Estimates from a network trained on simulations for materials that may not exist (not simulated directly)

We ran ML-r²SCAN on orthorhombic Er3Sc (space group Pnma) and found that its Poisson ratio (ν) is 0.235.

We ran ML-r²SCAN on orthorhombic BiLiS4Zr (space group Imma) and found that its hole effective mass including the polaron correction is 0.81 m_e.